Estimated by a model fitted to DFT

Compound & Space group & Case & Method & Remark & Result \\
\hline
wurtzite GaN & P63mc & Cl on N's site next to Ga on N's site & ML-predicted HSE & - & binding energy (positive if they attract) (Cl_N(+2) + Ga_N(-1) → Cl_N–Ga_N(+1)) 0.98 eV \\
3C-silicon carbide & - & diffusion of interstitial Ca, +2 charge state & estimated r²SCAN & - & migration barrier 2.28 eV \\
baddeleyite-type hafnia & - & Sn incorporated on the Hf sublattice neighboring a H interstitial defect & surrogate HSE & shallow levels aren't counted & transition level below conduction band (+1/-1) 1.79 eV \\